Machine-learning estimates, not calculations

hexagonal Ta2AlC(0001)/hexagonal WB2(0001) junction
functional: surrogate r2SCAN+rVV10
ideal work of separation: 6.9 J/m²

Cmcm InBr(010) on R-3m Sb2Te3(0001)
functional: surrogate r2SCAN+rVV10
ideal work of separation: 0.3 J/m²

tetragonal ZnF2(110)/cubic KHgF3(110) junction
functional: surrogate r2SCAN+rVV10
ideal work of separation: 1 J/m²

P63/mmc Tl(10-11) on Im-3m Mo(110)
functional: surrogate r2SCAN+rVV10
ideal work of separation: 2.3 J/m²

orthorhombic Pt2Ge3(100)/cubic Al(110) junction
functional: surrogate r2SCAN+rVV10
ideal work of separation: 2.9 J/m²

Pm-3m VTc(100) on P42/mnm MoO2(001)
functional: surrogate r2SCAN+rVV10
ideal work of separation: 3.9 J/m²

cubic MgRh2O4(110)/rhombohedral KDyS2(10-14) junction
functional: surrogate r2SCAN+rVV10
ideal work of separation: 1.6 J/m²

monoclinic Cu6Sn5(100)/tetragonal Ta2Ni(101) junction
functional: surrogate r2SCAN+rVV10
ideal work of separation: 3.6 J/m²

AgMg(110) bonded to Nb-terminated 211 MAX-type Nb2AlC(0001)
functional: surrogate r2SCAN+rVV10
remark: this method has passed no lab check, and failed one on pairs that react
ideal work of separation: 3.3 J/m²

cubic LaNi2(111)/tetragonal HgCdTe2(100) [zincblende (110)] junction
functional: surrogate r2SCAN+rVV10
remark: this method failed a lab check: work of separation
ideal work of separation: 2 J/m²

cubic NdB6(111)/cubic Th(100) junction
functional: surrogate r2SCAN+rVV10
ideal work of separation: 2.3 J/m²

tetragonal WSi2(001)/tetragonal Pa(110) junction
functional: surrogate r2SCAN+rVV10
ideal work of separation: 3.7 J/m²